Task: estimate the ML-HSE result for a vacant Ga site in F$_{6}$Ga$_{2}$Zr (space group P$\bar{3}$m1) (remark: further charges may be stable).
Answer: ε(+/0) − E$_{v}$ 0.35 eV

Task: estimate the ML-HSE result for Ba$_{8}$O$_{18}$Sc$_{3}$Sr$_{4}$ (space group P$\bar{6}$2m).
Answer: predicted E$_{gap}$ 0.08 eV

Q: What does ML-r²SCAN give for Au$_{2}$Ga$_{6}$Nb (space group P4$_{2}$/mnm)?
A: The free-carrier plasma frequency is 4.01 eV.

Task: estimate the ML-r²SCAN+rVV10 with HSE06 band edges result for GdScO$_{3}$(100) on CuInSe$_{2}$(110) (remark: 4f levels left out).
Answer: valence band offset (GdScO$_{3}$ relative to CuInSe$_{2}$) -2.41 eV